Predictions of a model fitted to DFT for real and hypothetical materials (not first-principles results)

Calculations on substitutional Sr on the Ag site (SrAg) in AgZn2InS4 (space group I-42m) with ML-DFT-HSE06 (remark: further charges may be stable) yield a transition level above valence band (+1/0) of 2.18 eV. With ML-DFT-HSE06, we obtain for Se on Sb's site in CdAlSbSe (space group Pmn21) (remark: further charges may be stable) a transition level above valence band (+1/0) of 1.57 eV. With ML-DFT-HSE06, we obtain for substitutional Cl on the S site (ClS) in Ba5Mo3S11 (space group Aem2) (remark: further charges may be stable) a transition level above valence band (+1/0) of 0.97 eV. Calculations on substitutional Cl on the S site (ClS) in AgIn5S8 (space group Amm2) with ML-r2SCAN+rVV10 with HSE06 band edges (remark: further charges may be stable) yield a transition level above valence band (+1/0) of 1.12 eV. Calculations on substitutional Pm on the Cd site (PmCd) in Cd4SeS3 (space group Pmn21) with ML-r2SCAN+rVV10 with HSE06 band edges (remark: further charges may be stable; 4f levels left out) yield a transition level above valence band (+1/0) of 1.99 eV. With ML-r2SCAN with HSE06 band edges, we obtain for substitutional O on the N site (ON) in Mg4P6N12S (space group I-43m) (remark: further charges may be stable) a transition level above valence band (+1/0) of 3.97 eV. Calculations on Pb vacancy in PbSiO4 (space group Cmmm) with ML-r2SCAN with HSE06 band edges (remark: further charges may be stable) yield a transition level above valence band (+1/0) of 1.16 eV. Calculations on substitutional Pt on the vanadium site (Pt_V) in V2O3(SeO4)2 (space group C2/c) with ML-DFT-HSE06 (remark: further charges may be stable) yield a transition level above valence band (+1/0) of 1.47 eV. Calculations on a S-on-Am antisite defect (SAm) in AmS2O9 (space group P-1) with ML-DD-RSH-CAM (remark: further charges may be stable) yield a transition level above valence band (+1/0) of 2.23 eV. With ML-DFT-HSE06, we obtain for substitutional Pb on the Bi site (PbBi) in mullite-type Bi2Al4O9 (remark: further charges may be stable) a transition level above valence band (+1/0) of 0.70 eV. With ML-DD-RSH-CAM, we obtain for a Te-on-Se antisite defect (TeSe) in Bi2TeSe5 (space group P21/m) (remark: further charges may be stable) a transition level above valence band (+1/0) of 0.18 eV. With ML-DD-RSH-CAM, we obtain for substitutional Nb on the U site (NbU) in rubidium monouranate (space group I4/mmm) (remark: further charges may be stable) a transition level above valence band (+1/0) of 2.71 eV. With ML-r2SCAN with HSE06 band edges, we obtain for an O monovacancy (VO) in La3MoO6 (space group P-1) (remark: further charges may be stable) a transition level above valence band (+1/0) of 1.79 eV. With ML-r2SCAN with HSE06 band edges, we obtain for interstitial H in Ag2BaGeS4 (space group I-42m) (remark: further charges may be stable) a transition level above valence band (+1/0) of 0.87 eV. With ML-r2SCAN+rVV10 with HSE06 band edges, we obtain for substitutional Al on the Ge site (AlGe) in AuCrGeS3 (space group Cmcm) (remark: further charges may be stable) a transition level above valence band (+1/0) of 0.81 eV. Calculations on substitutional Cl on the O site (Cl_O) in scandium orthovanadate (space group Cmcm) with ML-DFT-HSE06 (remark: further charges may be stable) yield a transition level above valence band (+1/0) of 2.97 eV. Calculations on interstitial H in Mg2VN3 (space group Cmc21) with ML-r2SCAN with HSE06 band edges (remark: further charges may be stable) yield a transition level above valence band (+1/0) of 2.33 eV. With ML-DFT-HSE06, we obtain for an As monovacancy (VAs) in CdSiAsP (space group I212121) (remark: further charges may be stable) a transition level above valence band (+1/0) of 0.58 eV. Calculations on a native Be interstitial (Be_i) in BeZrN2 (space group R-3m) with ML-DFT-HSE06 (remark: further charges may be stable) yield a transition level above valence band (+1/0) of 2.33 eV. Calculations on La on Sr's site in Sr3MoO6 (space group P21/c) with ML-r2SCAN with HSE06 band edges (remark: further charges may be stable) yield a transition level above valence band (+1/0) of 3.07 eV. Calculations on the H interstitial (H_i) in Cu2Al2TeS3 (space group C2) with ML-r2SCAN with HSE06 band edges (remark: further charges may be stable) yield a transition level above valence band (+1/0) of 0.92 eV. With ML-DFT-HSE06, we obtain for Ba on K's site in KSr7HfRhO12 (space group P-1) (remark: further charges may be stable) a transition level above valence band (+1/0) of 1.70 eV. With ML-DFT-HSE06, we obtain for S on W's site in W3S2Se4 (space group P-6m2) (remark: further charges may be stable) a transition level above valence band (+1/0) of 0.28 eV. Calculations on substitutional Sn on the Eu site (SnEu) in KEuP3O9 (space group P-6c2) with ML-DFT-HSE06 (remark: further charges may be stable) yield a transition level above valence band (+1/0) of 1.11 eV. With ML-DD-RSH-CAM, we obtain for C on O's site in RaNiB2O4F2 (space group R32) (remark: further charges may be stable) a transition level above valence band (+1/0) of 3.69 eV. With ML-DD-RSH-CAM, we obtain for substitutional Tb on the Mg site (TbMg) in MgZnSeS (space group P3m1) (remark: further charges may be stable; 4f levels left out) a transition level above valence band (+1/0) of 3.59 eV. With ML-r2SCAN+rVV10 with HSE06 band edges, we obtain for substitutional N on the O site (NO) in C19H20O (space group Cmc21) (remark: further charges may be stable) a transition level above valence band (+1/0) of 0.01 eV. With ML-DFT-HSE06, we obtain for substitutional Fe on the Ga site (FeGa) in GaAl2As3 (space group Cc) (remark: further charges may be stable) a transition level above valence band (+1/0) of 0.01 eV. With ML-r2SCAN with HSE06 band edges, we obtain for a native Sr interstitial (Sr_i) in SrAu2SnSe4 (space group C2221) (remark: further charges may be stable) a transition level above valence band (+1/0) of 1.08 eV. With ML-DFT-HSE06, we obtain for interstitial Rb in Rb2UO2(Nb2O7) (space group Pmmn) (remark: further charges may be stable) a transition level above valence band (+1/0) of 3.11 eV. Calculations on an O monovacancy (VO) in PtAlNbO6 (space group Pna21) with ML-r2SCAN with HSE06 band edges (remark: further charges may be stable) yield a transition level above valence band (+1/0) of 1.56 eV. With ML-r2SCAN with HSE06 band edges, we obtain for the H interstitial (H_i) in TmMoO4F (space group C2/m) (remark: further charges may be stable; 4f levels left out) a transition level above valence band (+1/0) of 3.86 eV.